Task: estimate the ML-r²SCAN result for La6V6Ni2GeN9 [I4mm, tetragonal].
Answer: incompressibility 144 GPa

Q: What does ML-r2SCAN+rVV10 give for Sc2SiO [Cmcm]?
A: The incompressibility is 126 GPa.

Q: What does ML-r²SCAN give for Y2ScAgN [P4/mmm, tetragonal]?
A: The incompressibility is 97 GPa.

Q: What does ML-r²SCAN give for Mn2ScS2 [Imm2]?
A: The incompressibility is 61 GPa.

Task: estimate the ML-r²SCAN result for RhPtZnGa [Pmmm, orthorhombic].
Answer: incompressibility 204 GPa

Q: What does ML-r2SCAN+rVV10 give for MgAl2Sn2 [P-3m1, trigonal]?
A: The incompressibility is 53 GPa.

Task: estimate the ML-r2SCAN+rVV10 result for La3Ga2Se7 [P3].
Answer: incompressibility 51.8 GPa

Task: estimate the ML-r²SCAN result for SrHf2F10 [C2/c, monoclinic].
Answer: incompressibility 44.3 GPa

Task: estimate the ML-r²SCAN result for Cu3ZnO4 [Pm, monoclinic].
Answer: incompressibility 137 GPa

Q: What does ML-r2SCAN+rVV10 give for Sr4GaAsN [Pmm2, orthorhombic]?
A: The incompressibility is 40.5 GPa.

Q: What does ML-r²SCAN give for La2Mg4NiRu [Amm2]?
A: The incompressibility is 52 GPa.

Q: What does ML-r²SCAN give for TlIn3CuSnRh [Fm-3m, cubic]?
A: The incompressibility is 75 GPa.